Estimated by a model fitted to DFT

crystal & space group & system & method & result \\
\hline
alpha-quartz SiO$_2$ & P3$_2$21, No. 154 & F$_\text{i}$–Sc$_\text{Si}$ & ML-HSE06 & association energy for Sc$_\text{Si}$[0] + F$_\text{i}$[1+] → (Sc$_\text{Si}$–F$_\text{i}$)[1+] (isolated defects minus complex) 1.17 eV \\
cubic diamond (C) & - & pair made of a nitrogen interstitial defect and a substitutional vanadium dopant & estimated HSE06 & association energy for Fermi level at the conduction band minimum (isolated defects minus complex) 1.05 eV \\
β-Si$_3$N$_4$ & - & V$_\text{N}$–Ga$_\text{N}$ & ML-estimated HSE06 & association energy for Fermi level in the middle of the gap (isolated defects minus complex) 2.06 eV \\
wurtzite GaN & P63mc & interstitial Li next to interstitial Li & ML-estimated HSE06 & association energy for neutral defects (isolated defects minus complex) -0.29 eV \\
A-La$_2$O$_3$ & - & Hf$_\text{La}$–C$_\text{O}$ & surrogate HSE06 & association energy for C$_\text{O}$[2-] + Hf$_\text{La}$[1+] → (C$_\text{O}$–Hf$_\text{La}$)[1-] (isolated defects minus complex) 0.97 eV \\
zinc-blende ZnS & F-43m, No. 216 & Zr$_\text{Zn}$–Na$_\text{Zn}$ & ML-estimated HSE06 & association energy for Na$_\text{Zn}$[1-] + Zr$_\text{Zn}$[1+] → (Na$_\text{Zn}$–Zr$_\text{Zn}$)[0] (isolated defects minus complex) 0.53 eV \\
zircon-type ZrSiO$_4$ & - & V$_\text{Si}$–Se$_\text{O}$ & surrogate HSE06 & association energy for Se$_\text{O}$[0] + V$_\text{Si}$[1-] → (Se$_\text{O}$–V$_\text{Si}$)[1-] (isolated defects minus complex) 3.99 eV \\
4H-SiC & - & Y$_\text{Si}$–B$_\text{C}$ & estimated HSE06 & association energy for B$_\text{C}$[0] + Y$_\text{Si}$[0] → (B$_\text{C}$–Y$_\text{Si}$)[0] (isolated defects minus complex) 1.58 eV \\
diamond-cubic Ge & Fd-3m & interstitial Cr next to interstitial Cu & ML-predicted HSE06 & association energy for Cr$_\text{i}$[0] + Cu$_\text{i}$[1+] → (Cr$_\text{i}$–Cu$_\text{i}$)[1+] (isolated defects minus complex) 0.49 eV \\
ordered Hf$_{0.5}$Zr$_{0.5}$O$_2$ & Pc, No. 7 & Zn$_\text{Hf}$–Si$_\text{Hf}$, long-range-ordered alloy & estimated HSE06 & association energy for Si$_\text{Hf}$[1+] + Zn$_\text{Hf}$[1+] → (Si$_\text{Hf}$–Zn$_\text{Hf}$)[2+] (isolated defects minus complex) 0.75 eV \\
beta-Ga$_2$O$_3$ & - & F$_\text{i}$–Li$_\text{Ga}$ & ML-estimated HSE06 & association energy for Li$_\text{Ga}$[2-] + F$_\text{i}$[1-] → (Li$_\text{Ga}$–F$_\text{i}$)[3-] (isolated defects minus complex) -0.35 eV \\
zinc-blende GaP & F-43m & As on Ga's site next to N on P's site & estimated HSE06 & association energy for As$_\text{Ga}$[0] + N$_\text{P}$[0] → (As$_\text{Ga}$–N$_\text{P}$)[0] (isolated defects minus complex) 0.7 eV \\
monoclinic HfO$_2$ & - & O$_\text{i}$–La$_\text{Hf}$ & estimated HSE06 & association energy for La$_\text{Hf}$[1-] + O$_\text{i}$[2+] → (La$_\text{Hf}$–O$_\text{i}$)[1+] (isolated defects minus complex) 1.25 eV \\
HfSiO$_4$ & I4$_1$/amd, No. 141 & Ti$_\text{Hf}$–Mg$_\text{Si}$ & ML-HSE06 & association energy for Fermi level at the valence band maximum (isolated defects minus complex) 0.43 eV \\
bromellite (BeO) & - & Na$_\text{Be}$–K$_\text{Be}$ & surrogate HSE06 & association energy for K$_\text{Be}$[1-] + Na$_\text{Be}$[1-] → (K$_\text{Be}$–Na$_\text{Be}$)[2-] (isolated defects minus complex) -0.23 eV \\
2H-WSe$_2$ & - & P$_\text{Se}$–Ga$_\text{Se}$ & ML-HSE06 & association energy for neutral defects (isolated defects minus complex) 0.79 eV \\